ML-DFT-r2SCAN predicts that Ca2ZrTiN4 (Pnc2) has a formation energy from the elements of -1.62 eV per atom.
ML-r²SCAN+rVV10 gives Ce2CdSb4 (P-4m2) a formation energy from the elements of -0.85 eV per atom.